Formula	Symmetry	Theory	Average interband ε₂ between 800 and 2500 nm
cubic NbFeAgTi	F4̄3m, cubic	ML-r2SCAN	47.4
trigonal MnZn₂NiPt₂	P3̄m1, trigonal	ML-r2SCAN	34.2
Y8P3OTa4	R-3m	ML-r2SCAN	27.1
tetragonal SrCuAuP	P4/nmm, tetragonal	ML-r2SCAN	12.8
tetragonal Sr₂Pt₄Bi₃Hf	P4̄m2, tetragonal	ML-r2SCAN+rVV10	26.6
Ba4Mg5Ge2	P2/m	ML-r2SCAN	27.1
Pd3Zn2In	P4/mmm	ML-r2SCAN	15.7
monoclinic Pd₃Cu₂Al₄	C2/m, monoclinic	ML-r2SCAN	21.2
monoclinic Ni₃NSb	C2/m, monoclinic	ML-r2SCAN	38.9
hexagonal Hf₂Cu₃Ga	P6₃/mmc, hexagonal	ML-r2SCAN	43.2
orthorhombic Nb₁₃Pt₃	Amm2, orthorhombic	ML-r2SCAN	76.4
YZn3Co2	Cmmm	ML-r2SCAN	37.2
CaLa3Fe2Ge6B2Ru6	I4/mmm	ML-r2SCAN	25.9
tetragonal SbGa₂	P4/mmm, tetragonal	ML-r2SCAN	47.7
trigonal La₃Ir₇Au₂	P3̄, trigonal	ML-r2SCAN	54.3
monoclinic Er₂W₅O₁₆	C2/m, monoclinic	ML-r2SCAN	8.4